Task: estimate the ML-r²SCAN+rVV10 result for BaMgSe$_{4}$Zn$_{2}$ (I-42m).
Answer: vibrational Helmholtz energy A$_{vib}$ at 1000 K -448 meV atom⁻¹

Task: estimate the ML-DFT-r2SCAN result for Sc2GeAs (I-42m).
Answer: vibrational Helmholtz energy A$_{vib}$ at 1000 K -371 meV atom⁻¹

Task: estimate the ML-DFT-r2SCAN result for MgW2O6 (Pmn21).
Answer: vibrational Helmholtz energy A$_{vib}$ at 1000 K -203 meV atom⁻¹

Q: What does ML-r²SCAN+rVV10 give for AgCdCl$_{3}$ (Pnma)?
A: The vibrational Helmholtz energy A$_{vib}$ at 1000 K is -481 meV atom⁻¹.

Q: What does ML-DFT-r2SCAN give for Cr$_{5}$Fe$_{7}$Mn$_{3}$N$_{4}$ (Cmcm)?
A: The vibrational Helmholtz energy A$_{vib}$ at 1000 K is -269 meV atom⁻¹.

Q: What does ML-DFT-r2SCAN give for B$_{2}$BaS$_{4}$ (Cc)?
A: The vibrational Helmholtz energy A$_{vib}$ at 1000 K is -270 meV atom⁻¹.

Q: What does ML-DFT-r2SCAN give for CsF$_{6}$Sb (R-3)?
A: The vibrational Helmholtz energy A$_{vib}$ at 1000 K is -357 meV atom⁻¹.

Q: What does ML-r²SCAN+U give for CdMnO$_{8}$P$_{2}$ (P2$_{1}$/m)?
A: The vibrational Helmholtz energy A$_{vib}$ at 1000 K is -155 meV atom⁻¹.